Estimated by a model fitted to DFT

compound  method  remark  ideal work of separation [J m-2]
DyH₂(110) [Fm3̄m]/Ti₂GaN(0001) [P6₃/mmc] stack  estimated r²SCAN+rVV10  -  2.23
FeCo(110) [Pm3̄m]/Ti₃Se₄(101̄0) [P6₃/m] stack  estimated r²SCAN+rVV10  -  2.06
YIr₂(100) [Fd3̄m]/YScO₃(100) [Pnma] stack  estimated r²SCAN+rVV10  this method failed a lab check: work of separation  1.82
TiO₂(101) [P4₂/mnm]/B₆O(101̄1) [R3̄m] stack  estimated r²SCAN+rVV10  -  3.44
PtIn₂(111) [Fm3̄m]/Ga₂AsP(100) [P4̄m2] [zincblende (110)] stack  estimated r²SCAN+rVV10  this method failed a lab check: work of separation  1.02
Re(0001) [P6₃/mmc]/TaB₂(0001) [P6/mmm] stack  estimated r²SCAN+rVV10  -  5.64
CoPt(101) [P4/mmm]/Cu₂ZnSiTe₄(110) [I4̄2m] stack  estimated r²SCAN+rVV10  this method failed a lab check: work of separation  1.52
Cmcm ScSi(010) on Cmcm VB(010)  estimated r²SCAN+rVV10  -  3.16
R-3m Bi2Te3(0001) on F-43m GaSb(111)B  estimated r²SCAN+rVV10  -  0.37
Pt(100) [Fm3̄m]/BaNiO₃(101̄0) [P6₃/mmc] stack  estimated r²SCAN+rVV10  this method failed a lab check: work of separation  0.66
BaAg₂(112) [Imma]/TbTe(100) [Fm3̄m] stack  estimated r²SCAN+rVV10  -  0.97
RbBr(100) [Fm3̄m]/RbTmO₂(0001) [R3̄m] stack  estimated r²SCAN+rVV10  -  0.17
Ba₅Nb₄O₁₅(0001) [P3̄m1]/CdCl₂(0001) [R3̄m] stack  estimated r²SCAN+rVV10  -  0.28
Ti₅Al₂C₃(0001) [R3̄m]/YB₁₂(100) [Fm3̄m] stack  estimated r²SCAN+rVV10  -  4.92
Pm-3m SrTl(110) on I-42d CuGaSe2(110)  estimated r²SCAN+rVV10  this method failed a lab check: work of separation  1.28
ZrB₂(101̄1) [P6/mmm]/Ti₃AlC(100) [Pm3̄m] stack  estimated r²SCAN+rVV10  -  3.98